Estimates, from a fitted model

compound | ML-estimated rigidity modulus [GPa]
Zn$_4$Ca$_5$Gd$_8$S$_{21}$ = 34
Nd0.99La0.01 = 16
K$_4$SeF$_6$ = 12
Rb4Sr2Pr2Nb8O27 = 51
Gd$_{1.98}$Bi$_{0.02}$BaAl$_2$O$_7$ = 100
F = 3.5
Ba$_{0.42}$Ni$_4$Sb$_{3.2}$Sn$_{8.8}$ = 40
HgAg$_2$V$_2$BaO$_8$ = 22
NbSiBr = 31
ZnSb$_2$Ge = 29
ZrB = 130
Al$_2$CoS$_4$ = 36